At the ML-GGA-PBEsol level, Ga₃ScSb₄Se₄S₈ [Cmc2₁, No. 36] shows a K0 of 27.2 GPa.